Estimated by a model fitted to DFT

Q: What does surrogate r2SCAN give for the 0 state of interstitial Re in GaP (zinc-blende)?
A: The migration enthalpy is 0.91 eV.

Q: What does ML-r2SCAN give for interstitially diffusing I with charge +1 in HfO2 (monoclinic)?
A: The migration barrier is 2.17 eV.